Machine-learning estimates, not calculations

monoclinic MoO<sub>2</sub> (10-1)/orthorhombic SrCaGe (001) junction by ML-predicted r2SCAN+rVV10 (remark: this method failed a lab check: work of separation) -> W<sub>sep</sub> 1.6 J m-2